Calculated results with some random noise added

zinc-blende GaAs, O on As's site next to interstitial H | approximate HSE06 | charge-neutral pair binding energy: 2.27 eV
corundum (Al2O3), complex of a Ge atom occupying an Al site and a Ge atom occupying an Al site | approximate HSE06 (remark: some electrons of Ge_Al–Ge_Al(-4) may be the host's own; some electrons of Ge_Al(-3) may be the host's own) | binding energy for E_F pinned at the conduction band's bottom: -1.22 eV
zinc-blende BAs, 1NN complex of the As-on-B substitution with the Be_B substitutional defect | approximate HSE06 | 0/-1 level, VBM-referenced: 1.41 eV
low quartz (SiO2), one Ga atom in place of a host Si atom next to one B atom in place of a host Si atom | approximate HSE06 | binding energy associated with B_Si(0) + Ga_Si(-1) → B_Si–Ga_Si(-1): 0.41 eV